As2TeSe2 (001) (space group C2/m), from the bulk band edges by ML-r²SCAN+rVV10 → ionization energy 4.99 eV
Ga56Te23Ge15Se6 glass by ML-r²SCAN with HSE06's shift (remark: a learned potential made the glass; this method failed a lab check) → predicted Tauc gap 0.72 eV
GdGa18B5N24 (011) (space group P1) by ML-r²SCAN → ionization energy 5.24 eV
ML PtSe2/Ti(0001) interface by ML-r²SCAN+rVV10 → unrelaxed work of separation 3.93 J/m²
NaNi2O4 (100) (space group Pnma) by ML-r²SCAN → work function 3.99 eV
Zn2RuSi (space group Ama2) by ML-r²SCAN → shear modulus 71 GPa
Mg3Ir5B2 (space group Pbam) by ML-r²SCAN → shear modulus 101 GPa
F-43m GaSb(110) on F-43m AgI(110) by ML-r²SCAN+rVV10 with HSE06 band edges → valence offset (film less substrate) 1.34 eV